SrP4In4 [I4/m] / ML-r²SCAN / estimated band gap: 0.00 eV
LaCaN [F4̄3m, No. 216] / ML-r2SCAN+rVV10 / estimated band gap: 0.00 eV
CaSN [C2/m, No. 12] / ML-r²SCAN / estimated band gap: 2.47 eV
AuLuPbS₃ [Cmcm, No. 63] / ML-TASK / estimated band gap: 2.05 eV